Q: What does ML-r²SCAN+rVV10 give for Sr₂ZnTaO₅F (Pc)?
A: The hole mass is 1.5 m_e.

Q: What does ML-r²SCAN+rVV10 give for NaCa2SbO (P4/mmm)?
A: The hole mass is 0.23 m_e.

Q: What does ML-r²SCAN give for HfSn₂GeO₈ (I4̄2m)?
A: The hole mass is 2.7 m_e.

Q: What does ML-r²SCAN+rVV10 give for RbBaNa₂P₃ (P1)?
A: The hole mass is 1.4 m_e.

Task: estimate the ML-r²SCAN+rVV10 result for CsAgVS3 (C2/m).
Answer: hole mass 3.2 m_e

Task: estimate the ML-r²SCAN result for FrCrO₃Br (Pnma).
Answer: hole mass 8 m_e

Task: estimate the ML-r²SCAN+rVV10, without spin-orbit coupling, averaged at 300 K, over all directions result for H₈C₅N₂O₅ (Ima2).
Answer: mean hole mass 5 mₑ

Task: estimate the ML-r²SCAN+rVV10 result for SiTe₂Se₆ (P4̄3n).
Answer: hole mass 1.5 m_e

Q: What does ML-r²SCAN+U give for V₂Ta(AsO₄)₃ (P1̄)?
A: The hole mass is 8 m_e.

Q: What does ML-r²SCAN give for pavonite (AgBi₃S₅)?
A: The hole mass is 0.6 m_e.

Task: estimate the ML-r²SCAN result for Zr₂₄SbO₄₇ (P1).
Answer: hole mass 19 m_e

Task: estimate the ML-r²SCAN+U result for Ba₃SrNi₂Te₂O₁₂ (P4̄m2).
Answer: hole mass 2.2 m_e

Q: What does ML-r²SCAN+U give for MgNiTiO₄ (P4₁22)?
A: The hole mass is 6 m_e.

Task: estimate the ML-r²SCAN+U result for ZrCr(PO₄)₂ (P3̄m1).
Answer: hole mass 11 m_e

Q: What does ML-r²SCAN+rVV10 give for C₁₆H₈F₄I₂N₂O₂ (P1̄)?
A: The hole mass is 5 m_e.

Q: What does ML-HSE06 with spin-orbit coupling where it matters, averaged at 300 K, over all directions give for CaAl₂Se₄ (Cccm)?
A: The mean hole mass in HSE06 is 0.7 mₑ.